Machine-learning estimates, not calculations

## zincblende GaP, Pt_i diffusion, charge state +2
ML-r²SCAN results
migration barrier: 1.04 eV

## zircon-type HfSiO4, Au_i diffusion, charge state +3
ML-HSE results
migration barrier: 0.99 eV